All results below come from a machine-learned surrogate that estimates what the named method would give; none is a calculation or measurement. Some random noise has been added.

Within surrogate hybrid DFT (HSE06), the binding energy for neutral pair from neutral constituents (isolated defects minus complex) for a complex of substitutional phosphorus on the silicon site and substitutional scandium on the silicon site in β-silicon nitride (P6₃/m, no. 176) comes to 4.74 eV.
The association energy (energy released on pairing) for neutral pair from neutral constituents that surrogate hybrid DFT (HSE06) assigns to the complex formed by a F-on-P substitution and a W-on-In substitution in zincblende InP is 0.0 eV.
The surrogate DFT (r2SCAN) prediction for the dopant segregation energy of an extra tungsten atom between lattice sites at the interface of W on Si(110) (remark: an idealized interface) is -2.30 eV.
We report the surrogate hybrid DFT (HSE06) complex binding energy for neutral defects (isolated defects minus complex) for the (Cu_Si + Zn_Ge) complex in zinc-blende Si₀.₅Ge₀.₅ (an ordered alloy) as 0.98 eV.
Surrogate r2SCAN+rVV10 | an interface holding an amount of hydrogen equivalent to 0.42 ML between Mo(110) and LaAlO3(10-14) (remark: this method failed a lab check: a work of adhesion's change between two substrates) | impurity-modified work of separation | about 1.5 J/m²
If surrogate DFT (r2SCAN) is used for Ni3Ge on Si(111) with bismuth on a host lattice site at the interface (remark: an idealized interface), the resulting segregation energy (final minus initial energy as the dopant leaves the semiconductor interior for the best interface site) is -0.4 eV.
The predicted work of separation for Au(001) on Si-ended CoSi(111) with 3.0 atoms/nm² of sulfur between them (remark: this method has passed no lab check, and failed one on pairs that react), using surrogate r2SCAN+rVV10, is 1.6 J/m².
In the case of the V_Zn–Moᵢ center in zinc oxide, the binding energy E_b for neutral defects (> 0 is attractive) from surrogate hybrid DFT (HSE06) is 7.38 eV.
With exchange and correlation described by surrogate hybrid DFT (HSE06), the association energy (energy released on pairing, with all species neutral) for a pair of adjacent defects in 1L WSe2 comprising titanium occupying one W site and a single niobium adatom is about 1.8 eV.
Note that the surrogate r2SCAN+rVV10 film-substrate work of separation (including relaxation, with the impurity remaining on the surface where it is more stable) for Ir(001) on CaF2(111) with nitrogen at an areal density of 8.9 nm^-2 between them (remark: this method failed a lab check: a work of adhesion's change between two substrates) is 0.3 J/m².
The surrogate r2SCAN+rVV10 prediction for the relaxed separation energy per unit area of Ir(111) on Na2O(111) with phosphorus at a coverage of 3/4 ML trapped beneath the film (remark: this method failed a lab check: a work of adhesion's change between two substrates) is 0.71 J/m².
Q: What is the surrogate hybrid DFT (HSE06) binding energy of the complex (positive = bound) for neutral pair from neutral constituents for Te on O's site next to interstitial O in wurtzite BeO (P63mc)? A: about 0.7 eV.
For a system consisting of Sn on Hf's site next to interstitial Ni in monoclinic HfO2 (P21/c), the surrogate hybrid DFT (HSE06) E<sub>b</sub> (positive means attraction) for neutral defects is about 0.79 eV.
[surrogate hybrid DFT (HSE06)] The binding energy of the complex for neutral pair from neutral constituents (energy released on pairing) for the (H_{O} + Ag_{In}) complex in bixbyite diindium trioxide (Ia-3, No. 206) is 1.3 eV.
What does surrogate hybrid DFT (HSE06) give for the binding energy (positive if they attract) (between neutral defects) of V_Sr–Ca_Ti in tetragonal SrTiO3? -1.5 eV.
The surrogate DFT (r2SCAN) interface segregation energy for an extra nitrogen atom between lattice sites in the interfacial region of Rh/Si(111) (remark: an idealized interface) is -1.6 eV.
